Approximate values: calculated results with some random noise added.

The approximate DFT (r2SCAN) value of the grain boundary segregation free energy for Mn in Ni at 750 K is -0.4 eV.
The value we adopt for the approximate DFT (r2SCAN) grain boundary segregation free energy of Se in hcp Co at 600 K is -0.19 eV.
At the approximate DFT (r2SCAN) level, the grain boundary segregation free energy for C in Al at 850 K is about -0.68 eV.
If you need the grain boundary segregation free energy for Al alloyed with Tc (T = 450 K), approximate DFT (r2SCAN) gives -0.3 eV.
Evaluating the grain boundary segregation free energy for Cu alloyed with Ir (T = 750 K) with approximate DFT (r2SCAN) gives 0.07 eV.
Q: What is the approximate DFT (r2SCAN) grain boundary segregation free energy for W alloyed with K (T = 700 K)? A: about -2.33 eV.
For the grain boundary segregation free energy for W alloyed with Re (T = 400 K), the approximate DFT (r2SCAN) value is -0.48 eV.
